Estimates for ideal, clean interfaces

Compound, Functional, Remark, Work of separation [J m-2]
cubic NbO(100) grown on brownmillerite Ba₂In₂O₅(100), ML-estimated r2SCAN+rVV10, this method failed a lab check: work of separation, 2.95
Mg(0001) on top of corundum-type Al₂O₃(0001), ML-estimated r2SCAN+rVV10, this method failed a lab check: a work of adhesion's change between two substrates, 1.02
rock-salt InTe(111) grown on cubic KTaO₃(110), ML-estimated r2SCAN+rVV10, this method failed a lab check: work of separation, 0.78
Au(001) on top of LiTaO₃(11−20), ML-estimated r2SCAN+rVV10, this method failed a lab check: a work of adhesion's change between two substrates, 0.72
Sc(0001) on top of W₂C(101), ML-estimated r2SCAN+rVV10, "this method has passed no lab check, and failed one on pairs that react", 4.4
orthorhombic Ru₂Si(100) grown on cubic ScF₃(110), ML-estimated r2SCAN+rVV10, this method failed a lab check: work of separation, 0.61
Fm-3m HfC(100) on P6/mmm CoSn(10-10), ML-estimated r2SCAN+rVV10, -, 2.27
monoclinic Pd₇Se₂(10-1) grown on β-In₂S₃(001), ML-estimated r2SCAN+rVV10, this method failed a lab check: work of separation, 1.19
P63/mmc Pt2Si3(10-10) on Pm-3m YPd3(100), ML-estimated r2SCAN+rVV10, -, 3.37
hexagonal Cr₂AlC(0001) grown on L21 Co₂FeAl(110), ML-estimated r2SCAN+rVV10, -, 5.26
Pt₃Sn(111) on top of Si-terminated CoSi(111), ML-estimated r2SCAN+rVV10, "this method has passed no lab check, and failed one on pairs that react", 3.26
rhombohedral Bi₃Se₄(0001) grown on pyrochlore Bi₂Ir₂O₇(111), ML-estimated r2SCAN+rVV10, -, 0.96